Surrogate-model predictions

film of Ta2Se(001) (P4/nmm) on V2C(110) (Pbcn) by ML-estimated r2SCAN+rVV10 => work of separation 2.23 J/m²
film of Nb4N5(001) (I4/m) on PdF4(100) (Fdd2) by ML-estimated r2SCAN+rVV10 (remark: this method failed a lab check: work of separation) => work of separation 4.88 J/m²
I4/mcm CuAl2(101) on P42/mnm CrO2(110) by ML-estimated r2SCAN+rVV10 => work of separation 2.32 J/m²
F-43m ZnTe(110) on P63/mmc Na3P(0001) by ML-estimated r2SCAN+rVV10 => work of separation 0.31 J/m²
film of HgIn(10-14) (R-3m) on SmRh(100) (Pm-3m) by ML-estimated r2SCAN+rVV10 => work of separation 2.67 J/m²
film of ZrSiO4(100) (I41/amd) on Pb3O4(110) (Pbam) by ML-estimated r2SCAN+rVV10 => work of separation 0.85 J/m²
P63/mmc Pt2Si3(0001) on Fm-3m PtIn2(111) by ML-estimated r2SCAN+rVV10 => work of separation 1.75 J/m²
film of TeO2(110) (P41212) on TlErS2(0001) (R-3m) by ML-estimated r2SCAN+rVV10 => work of separation 0.44 J/m²
film of TaSi2(0001) (P6422) on LaCu2(0001) (P6/mmm) by ML-estimated r2SCAN+rVV10 => work of separation 3.64 J/m²
film of Sr(10-10) (P63/mmc) on Ba2ZnBi2(010) (Ibam) by ML-estimated r2SCAN+rVV10 (remark: this method failed a lab check: work of separation) => work of separation 0.61 J/m²
film of B13C2(0001) (R-3m) on NiS(10-11) (R3m) by ML-estimated r2SCAN+rVV10 => work of separation 3.01 J/m²
film of ZrIr3(100) (Pm-3m) on ScPtSb(100) (F-43m) by ML-estimated r2SCAN+rVV10 (remark: this method failed a lab check: work of separation) => work of separation 3.27 J/m²